Compound & Symmetry & Case & Method & Remark & Result \\
\hline
CaPtAs & I4₁md, No. 109 & - & ML-r2SCAN meta-GGA & - & unscreened plasma frequency 3.80 eV \\
nickel disilicide (111)/zinc aluminum selenide (100) interface & - & - & ML-r2SCAN+rVV10 with HSE06 band edges & this method failed a lab check & n-type barrier height 1.36 eV \\
Ca₂Cu₃Ga₅ & P4mm, No. 99 & - & ML-r2SCAN meta-GGA & - & ρ(300 K) 14.3 uOhm cm \\
Ti₃CrIn₆Fe₇ & P1, No. 1 & - & ML-r2SCAN meta-GGA & - & predicted band gap E_g 0.00 eV \\
Zr₃Mo₂N₃ & I4/mmm, No. 139 & - & ML-r2SCAN meta-GGA & - & rigidity modulus 147 GPa \\
Ba₃As₁₄ (010) on top of lithium fluoride (100) & - & - & ML-r2SCAN+rVV10 & this method failed a lab check & interface separation energy 0.17 J/m2 \\
bismuth tungstate & P321, No. 150 & - & ML-r2SCAN meta-GGA & - & static k value 50.1 \\
Y₂PtMg & P2₁/m, No. 11 & - & ML-r2SCAN meta-GGA & - & B_0 66 GPa \\
amorphous S-Ge-Si-Se (28 at.% Ge, 14 at.% Si and 12 at.% Se, balance S) & - & - & an ML model of a learned potential & - & mass density (ρ) 2.93 g cm⁻³ \\
SrCoF₄ & I4/mcm, No. 140 & at 300 K & ML-r2SCAN+U & - & phonon thermal conductivity of the isotopically pure crystal 2.52 W/mK \\
monolayer MoSSe (S side down) on TaN(110) & - & - & ML-r2SCAN+rVV10 & - & W_ad (unrelaxed) 1.85 J/m2 \\
ytterbium arsenate & Cmcm, No. 63 & - & ML-r2SCAN meta-GGA & - & B_0 94 GPa \\
TbY₃Nb₃NO₁₄ & P1, No. 1 & (0 2 -1) facet & ML-r2SCAN meta-GGA & - & surface energy per unit area 1.01 J/m2 \\
Mg2PtGa & F-43m & (110) surface & ML-r2SCAN meta-GGA & - & surface energy per unit area 0.77 J/m2 \\
MgZrAu4 & Cmmm & - & ML-r2SCAN meta-GGA & - & unscreened plasma frequency 4.30 eV \\
TeSe & P1, No. 1 & Br on the Se site (Br_{Se}) & ML-DD-RSH-CAM & further charges may be stable & ε(+/0) − E_v 0.77 eV \\